# Surrogate-model predictions for possibly hypothetical materials (not first-principles results)

Q: What does ML-r²SCAN+rVV10, without spin-orbit coupling, over all directions give for CaMg2CdWO7 in I41/a?
A: The average electron effective mass is 1.50 m_e.

Q: What does ML-DFT-r2SCAN give for PbAuAsO4 in P2/c?
A: The average electron effective mass is 0.59 m_e.

Task: estimate the ML-r²SCAN+rVV10 result for SrZn2Se3 in Cc, #9.
Answer: average electron effective mass 0.209 m_e

Q: What does ML-r²SCAN, without spin-orbit coupling, over all directions give for strontium aluminum tantalate in Fm-3m, #225?
A: The average electron effective mass is 1.04 m_e.

Task: estimate the ML-DFT-r2SCAN result for lanthanum tungsten nitride in Pmc21, #26.
Answer: average electron effective mass 0.61 m_e

Task: estimate the ML-DFT-r2SCAN result for Pb4Lu2O7 in Iba2, #45.
Answer: average electron effective mass 0.67 m_e

Q: What does ML-r²SCAN+rVV10 give for MgSc2TlHgI7 in P2, #3?
A: The average electron effective mass is 2.08 m_e.

Task: estimate the ML-r²SCAN+rVV10 result for GdNpZnCrBr8 in P63/mmc, #194.
Answer: average electron effective mass 9.8 m_e

Task: estimate the ML-r²SCAN+U result for BaLaNiRuO6 in I-4, #82.
Answer: average electron effective mass 6.2 m_e

Q: What does ML-DFT-r2SCAN give for Cd2Cu3Au3Se12S2 in P-1, #2?
A: The average electron effective mass is 0.50 m_e.

Q: What does ML-r²SCAN+U+rVV10 give for CsVF3 in P63mc, #186?
A: The average electron effective mass is 0.62 m_e.

Task: estimate the ML-r²SCAN+rVV10 result for Mn4CuH4C2N4O3 in P1.
Answer: average electron effective mass 4.5 m_e